Surrogate-model predictions

{"compound": "interface between Pb (111) and Si2N2O (110) (sinoite structure)", "method": "ML-predicted r2SCAN+rVV10", "remark": "this method failed its lab check", "work of separation [J/m²]": 0.86}
{"compound": "hexagonal Ti2AlC (0001) on a cubic Co2MnSi (110) substrate", "method": "ML-predicted r2SCAN+rVV10", "work of separation [J/m²]": 4.7}
{"compound": "hexagonal Ti (0001) on a cubic LuMg (111) substrate", "method": "ML-predicted r2SCAN+rVV10", "work of separation [J/m²]": 2.82}
{"compound": "hexagonal SrAg5 (11-21) on an orthorhombic Si2N2O (100) substrate", "method": "ML-predicted r2SCAN+rVV10", "remark": "this method failed a lab check: work of separation", "work of separation [J/m²]": 2.67}